Estimated by a model fitted to DFT

{"compound": "BN", "space_group": "F-43m", "system": "nearest-neighbour pair of a single Li interstitial and one C atom in an interstitial position", "method": "ML-HSE06", "complex binding energy, C_i(-1) + Li_i(+1) → C_i–Li_i(0) [eV]": 2.54}
{"compound": "bixbyite In2O3", "system": "Na on the In site next to an extra, interstitial H atom", "method": "surrogate HSE06", "binding energy of the pair in charge state 0 [eV]": 1.09}
{"compound": "quartz-type GeO2", "system": "S replacing an O atom paired with Se on the O site", "method": "ML-HSE06", "charge-conserving binding energy for S_O(+1) + Se_O(0) → S_O–Se_O(+1) [eV]": 0.72}
{"compound": "quartz (SiO2)", "space_group": "P3221", "system": "nearest-neighbour pair of substitutional Sc on the Si site and K substituting for Si", "method": "estimated HSE06", "binding energy (positive if they attract) (K_Si(-2) + Sc_Si(-1) → K_Si–Sc_Si(-3)) [eV]": -0.57}
{"compound": "HfZrO4", "space_group": "Pc", "system": "substitutional B on the Zr site as a nearest neighbour of Si substituting for Zr, an ordered alloy", "method": "ML-HSE06", "binding energy in the neutral charge state [eV]": 0.89}
{"compound": "monoclinic HfO2", "space_group": "P21/c", "system": "extra, interstitial Fe atom beside Mo at a Hf site", "method": "surrogate HSE06", "binding energy, neutral complex from neutral partners [eV]": 0.38}
{"compound": "rock-salt TiN", "system": "vacancy-mediated B_Ti (V_Ti partner)", "method": "surrogate r2SCAN", "migration barrier [eV]": 3.09}
{"compound": "silicon", "system": "first-neighbour pair formed by Mg substituting for Si and Nb occupying one Si site", "method": "ML-predicted HSE06", "remark": "shallow levels aren't counted", "+1/0 thermodynamic level (from VBM) [eV]": 0.21}
{"compound": "rhombohedral LiTaO3", "system": "interstitial N atoms with charge -1", "method": "ML-estimated HSE06", "activation energy for migration [eV]": 1.21}
{"compound": "monoclinic ZrO2", "system": "Ta substituting for Zr immediately neighbouring one Fe atom in place of a host Zr atom", "method": "ML-HSE06", "association energy for Fe_Zr(+1) + Ta_Zr(+1) → Fe_Zr–Ta_Zr(+2) [eV]": -0.11}
{"compound": "Ge", "space_group": "Fd-3m", "system": "migration of interstitial Ru, diamond-cubic, charge +2", "method": "ML-predicted r2SCAN", "migration barrier [eV]": 0.84}
{"compound": "wurtzite BeO", "space_group": "P63mc", "system": "complex of antimony at a beryllium site and strontium replacing a beryllium atom", "method": "ML-HSE06", "charge-neutral pair binding energy [eV]": 0.41}
{"compound": "Sc2O3", "system": "-3 state of Y(Sc) diffusing via V(Sc), bixbyite", "method": "ML-r2SCAN", "activation energy for migration [eV]": 2.82}
{"compound": "InGaZnO4", "space_group": "P2/m", "system": "one Sb atom in place of a host Zn atom with a single O interstitial as its nearest neighbour, an ordered alloy", "method": "ML-estimated HSE06", "remark": "shallow levels aren't counted", "ε(0/-1) referenced to the valence band edge [eV]": 2.91}
{"compound": "rutile TiO2", "space_group": "P42/mnm", "system": "Mg_Ti-Cr_i complex", "method": "ML-estimated HSE06", "binding energy (positive if they attract) (Mg_Ti(-2) + Cr_i(0) → Mg_Ti–Cr_i(-2)) [eV]": 0.23}
{"compound": "zinc-blende SiC", "system": "Al at a C site paired with Cl on the C site", "method": "surrogate HSE06", "remark": "shallow levels aren't counted", "thermodynamic +1/0 level above the valence band [eV]": 2.06}
{"compound": "hcp Ru", "system": "Ca_Ru-V_Ru pair", "method": "surrogate r2SCAN", "migration barrier [eV]": 2.52}
{"compound": "InP", "system": "K_i, q = +1, zinc-blende", "method": "ML-predicted r2SCAN", "migration barrier [eV]": 1.14}
{"compound": "Si3N4", "space_group": "P63/m", "system": "C migration by the vacancy mechanism, β-phase, on N's site, paired with a vacancy of N, charge 0", "method": "ML-r2SCAN", "migration barrier [eV]": 4.79}
{"compound": "β-Ga2O3", "system": "Ag_Ga substitution paired with a tin atom occupying a gallium site", "method": "surrogate HSE06", "binding energy evaluated at the conduction band's bottom [eV]": 0.85}
{"compound": "zinc-blende SiGe", "space_group": "F-43m", "system": "Bi on Si's site next to interstitial vanadium (V, which isn't a vacancy), an ordered alloy", "method": "estimated HSE06", "remark": "shallow levels aren't counted", "trap depth Ec − Et (1+/0) [eV]": 0.35}
{"compound": "cubic Y2O3", "system": "1NN complex of one Te atom in place of a host O atom with In on the Y sublattice", "method": "ML-HSE06", "remark": "shallow levels aren't counted", "transition level for 0/-2 relative to the VBM [eV]": 5.19}
{"compound": "2H-MoS2", "space_group": "P63/mmc", "system": "silicon replacing a molybdenum atom paired with tungsten substituting for molybdenum", "method": "ML-HSE06", "remark": "shallow levels aren't counted", "thermodynamic 0/-1 level above the valence band [eV]": 0.29}
{"compound": "wurtzite ZnO", "system": "Cu interstitial beside Si substituting for Zn", "method": "ML-predicted HSE06", "remark": "shallow levels aren't counted", "transition level for +3/+1 relative to the VBM [eV]": 2.3}